These calculated values have been blurred a little, so none is exact.

The binding energy (positive if they attract) (between neutral defects) that approximate HSE06 assigns to a complex of a Mo vacancy and a W-for-Mo substitution in molybdenite (MoS2) (P6_3/mmc) is -0.17 eV.
Result for Zn replacing Al, Ga or In at the interface of In0.5Al0.5P grown on (001) In0.5Ga0.5P (1.55×10¹⁴ cm⁻²), approximate r²SCAN level, segregation energy (from the interior of In0.5Ga0.5P): -0.03 eV.
Note on carbon occupying germanium or silicon sites at the interface of silicon grown on (001)-oriented Si0.75Ge0.25 (1.66×10¹⁴ cm⁻²) (remark: the alloy is an ordered stand-in): partition energy (inside Si less inside Si0.75Ge0.25) with approximate r²SCAN is about -0.10 eV.
What does approximate HSE06 give for the transition level above valence band (+1/0) of a complex of a vanadium-for-Si substitution and a S-for-C substitution in 4H-SiC? 3.03 eV.
The entry for V(Zr)-mediated Zn(Zr) diffusion in rock-salt ZrN (remark: The lowest form has the vacancy as far from the guest as the definition allows, so they may repel, and be kept together only by the definition) records the approximate r²SCAN top of the highest hop in which the guest moves as about 0.55 eV.
Approximate r²SCAN+rVV10 with HSE06 band edges | perovskite YCrO3(001) on cubic SrTiO3(110) | conduction offset (film less substrate) | 1.79 eV
The work of separation obtained with approximate r²SCAN+rVV10 for triclinic Te3SeO8(001)/β-ZrMo2O8(001) is about 0.48 J/m².
As for Cu as an interstitial at the interface of Ge on Si(110) (1.59×10¹⁴ per cm²) (remark: another sort of site lies lower), the segregation energy (from the interior of Ge) with approximate r²SCAN comes out at about -0.4 eV.
With the approximate r²SCAN functional, the migration barrier (in all three dimensions) for Ti migration by the interstitial mechanism in Ge (Fd-3m, diamond-cubic, charge +2, unpaired electrons: 2) works out to 0.60 eV.
The approximate HSE06 + SOC prediction for the hole barrier from the first layer into the second of InAs0.625Sb0.375/Al0.4375Ga0.5625Sb on GaAs0.125Sb0.875(001) (remark: a layer has next to no gap) is about -0.2 eV.
